Estimates for ideal, clean interfaces

ML-predicted r²SCAN+rVV10 predicts that Cmcm ScSi(001) on P-3m1 TiSe2(0001) has a work of separation W_sep of 1.05 J/m². ML-predicted r²SCAN+rVV10 gives W2B(101)/Ir(110) a work of separation W_sep of 7.25 J/m². ML-predicted r²SCAN+rVV10 predicts that Bi2O2Te(112)/SnSe2(0001) has a work of separation W_sep of 0.36 J/m². ML-predicted r²SCAN+rVV10 predicts that Pm-3m YZn(110) on P4/mcc NbTe4(100) has a work of separation W_sep of 1.79 J/m².